Neural-network predictions for real and hypothetical materials (not calculations):

| Compound | Symmetry | Theory | Estimated bandgap energy [eV] |
|---|---|---|---|
| Ag2LiAsSeS3 | #14 | ML-DD-r2SCANH with spin-orbit coupling | 2.16 |
| Au6O8S | R-3 | ML-HSE06 | 2.00 |
| WGe2P4 | #11 | ML-HSE06 | 0.00 |
| W4Cd3SrBa8O24 | #2 | ML-HSE06 | 4.53 |
| Cr3FeMg2Se8 | #166 | ML-HSE06 | 0.94 |
| Bi3O2S3 | I4/mmm | ML-GW (G0W0 from r2SCAN) | 0.82 |
| Cs2K2ZrO4 | C2/m | ML-HSE06 | 4.15 |
| PdRbAs2 | #119 | ML-HSE06 | 0.00 |
| LiBC | R3m | ML-HSE06 | 1.72 |
| RuLaN3 | #63 | ML-HSE06 | 0.00 |
| BiLiS2 | #67 | ML-G0W0 with spin-orbit coupling | 1.26 |
| PaTlSiO5 | #15 | ML-G0W0 with spin-orbit coupling | 5.18 |